formula	space group	theory	remark	result
Hg₀.₆₈₇₅Mg₀.₃₁₂₅Se₀.₁₈₇₅Te₀.₈₁₂₅/In₀.₄₃₇₅Al₀.₅₆₂₅As₀.₁₂₅Sb₀.₈₇₅ heterojunction on InAs(001)	-	ML-HSE06 + SOC	this method failed a lab check	conduction-band edge of the second layer above that of the first layer 0.96 eV
Sc₂GeP	Cmcm, No. 63	ML-r2SCAN+rVV10	-	formation energy -1.30 eV/atom
MoNbAlO₇	Cm, No. 8	ML-r2SCAN	-	K0 138 GPa
Ca₇SrAs₄S₂	Pnma, No. 62	ML-r2SCAN	-	K0 46.5 GPa
InMoNbTiSn₂	P-3m1, No. 164	ML-r2SCAN	-	resistivity ρ at 300 K 74 μΩ cm
Sn₅Si	Cm, No. 8	ML-r2SCAN	-	plasma frequency 3.62 eV
LaAuPtAl2	Imm2	ML-r2SCAN	-	predicted VBM–CBM gap 0.00 eV
NbPa₂LiO₈	P-42m, No. 111	ML-r2SCAN	-	ε_elec from r2SCAN 5.30
diamond(001) covered by Er₃Si₅	-	ML-r2SCAN	-	interfacial energy σ 3.60 J/m²
SiGe (Ge fraction 0.3125)/Al₀.₂₅Ga₀.₇₅As₀.₅₆₂₅Sb₀.₄₃₇₅ heterojunction on InP(001)	-	ML-HSE06 + SOC	this method failed a lab check	conduction-band edge of the second layer above that of the first layer 0.65 eV
amorphous SiO₂–HfO₂ dielectric stack incorporating a layer of Zr–Rb–O with cation fractions of 75% Zr and 25% Rb	-	ML-r2SCAN	a learned potential made the glass; this method failed a lab check; the HfO2 is largely crystalline	threshold voltage shift ΔVth -0.674 V
bilayer (IO)2TeO4	-	ML-r2SCAN+rVV10	this method failed a lab check	separation work 0.481 J/m²